Estimates from a network trained on simulations for possibly hypothetical materials.

Crystal, Space group, Functional, Solar absorptance αs (opaque) [%]
Cr5Pd4Au, P4/mmm, ML-r²SCAN, 39
Mg3Ir3Zn2B, P-62m, ML-r²SCAN, 48
Pr7Y14In, C2, ML-r²SCAN, 39
Ca2La2Al, Immm, ML-r²SCAN, 38